## Bi1 Co1 Hf1 (F-43m, #216), temperature: 300 K
ML-r2SCAN meta-GGA results
phonon thermal conductivity for a grain size of 100 nm: 12.3 W/mK

## Ba2 Bi1 Ce1 O6 (C2/m, #12), temperature: 300 K
ML-r2SCAN+U results
phonon thermal conductivity for a grain size of 100 nm: 1.24 W/mK

## Cs2 K1 Nb1 Se4 (P-1, #2), temperature: 300 K
ML-r2SCAN+rVV10 results
phonon thermal conductivity for a grain size of 100 nm: 0.330 W/mK

## Rb1 Se3 Y1 Zn1 (Cmcm, #63), temperature: 300 K
ML-r2SCAN+rVV10 results
phonon thermal conductivity for a grain size of 100 nm: 1.35 W/mK